formula  functional  remark  gate threshold voltage shift [V]
amorphous SiO2/HfO2 with a mixed-oxide dipole layer (75% Rb, 25% Sc)  ML-r²SCAN  a learned potential made the glass; this method failed a lab check; the HfO2 is largely crystalline  -1.669
(Al,Ta)O_x-inserted amorphous SiO2/HfO2 at a cation dose of 10.9×10¹⁴ cm⁻² (50% Al, 50% Ta)  ML-r²SCAN  a learned potential made the glass; this method failed a lab check; the HfO2 is largely crystalline  0.065